K₄CuP₂O₈ (No. 2) by ML-HSE06 → predicted bandgap 4.06 eV
CaY₃Ge₃TeO₁₃ (No. 198) by ML-DD-r²SCANH → predicted bandgap 2.73 eV
Na2ZnP (R-3m) by ML-HSE06 → predicted bandgap 0.18 eV
K₁₂Br₅Cl₂F₅ (No. 1) by ML-HSE06 → predicted bandgap 5.92 eV
ZnSi₂PN₅ (No. 4) by ML-HSE06 → predicted bandgap 4.82 eV
Zn₂MgTaS₅F (No. 43) by ML-HSE06 → predicted bandgap 2.34 eV
Lu₃AlO₆ (No. 148) by ML-HSE06 → predicted bandgap 6.13 eV
MnBO3 (P21/m) by an ML model of an optimally tuned hybrid with spin-orbit coupling → predicted bandgap 3.56 eV
ordered Ba₀.₅Ca₀.₅O (No. 166) by ML-evGW0 → predicted bandgap 4.67 eV
CsGdSiS₄ (No. 19) by ML-G0W0 with spin-orbit coupling → predicted bandgap 4.76 eV
ZnAl₃O₆ (No. 2) by ML-HSE06 → predicted bandgap 2.11 eV
LiBaMgInTe₃ (No. 160) by ML-HSE06 → predicted bandgap 1.73 eV
KSbH₂S₂ (No. 19) by ML-HSE06 → predicted bandgap 3.45 eV
Fr₈Ga₅H₁₅ (No. 203) by ML-HSE06 → predicted bandgap 3.28 eV
Lu₃ScGa₄Se₁₂ (No. 110) by ML-HSE06 → predicted bandgap 2.38 eV
C₁₄H₁₉N₇ (No. 2) by ML-HSE06 → predicted bandgap 4.43 eV
ordered MnTcBr₀.₅Cl₀.₅O₄ (No. 8) by ML-HSE06 → predicted bandgap 2.11 eV
Zn3CdIn3B3O13 (P-4m2) by ML-HSE06 → predicted bandgap 3.41 eV
MgFeSn₂O₆ (No. 146) by ML-HSE06 → predicted bandgap 1.51 eV
BaTiN₂ (No. 129) by ML-DD-r²SCANH with spin-orbit coupling → predicted bandgap 1.89 eV
BaHf(PO₄)₂ (No. 12) by ML-HSE06 → predicted bandgap 6.76 eV
Sc₂SnO (No. 194) by ML-HSE06 → predicted bandgap 0.00 eV
Nd₂GeTe (No. 141) by ML-HSE06 (remark: 4f levels left out) → predicted bandgap 0.00 eV
CuNb₂BSe₂ (No. 99) by ML-HSE06 → predicted bandgap 0.00 eV